At the ML-DFT (r2SCAN) level, CaSi9Y2 (P4/mmm) shows an intraband plasma frequency of 5.32 eV.

According to ML-DFT (r2SCAN), Al2N4W (Cmmm) has an intraband plasma frequency of 1.98 eV.

At the ML-DFT (r2SCAN) level, Al27Cu6Tm2Y3Zr6 (I41/amd) shows an intraband plasma frequency of 2.54 eV.

At the ML-DFT (r2SCAN) level, Ba2Pd6AuSb (P1) shows an intraband plasma frequency of 2.38 eV.